Eu2Tm2S5 has an ML-estimated Debye temperature Θ_D of 261 K at room temperature.

If I recall correctly, InMg₂Sb₂ has an ML-estimated Debye temperature Θ_D of 209 K.

As for Pt₃W (P6₃/mmc), its ML-estimated θ_D is 268 K.

As for BaSrBrN, its ML-estimated Debye temperature is 220 K.

KCu₃Ir₄O₁₂ — ML-estimated Debye temperature: 488 K

Keep in mind that the ML-estimated Debye temperature of La3Ni2B1.84Mn0.16N2.9 [I4/mmm] is 320 K.

CuRh4Sb4 (P42/nmc)? ML-estimated Debye temperature is 280 kelvins.

We study Na₉CeSn₃Se₁₂, whose ML-estimated Debye characteristic temperature is 210 K.

At room temperature, SrMo₄P₁₀ has an ML-estimated Debye temperature of 507 K.

As for SnS₃, its ML-estimated Debye temperature is 230 K.

The ML-estimated Debye temperature Θ_D of Fe₀.₁₇Ni₀.₈₃ has a value of 427 K.

Lu₂Nb₁₂Cu₇Ge₁₃ exhibits an ML-estimated Debye temperature of 399 kelvins.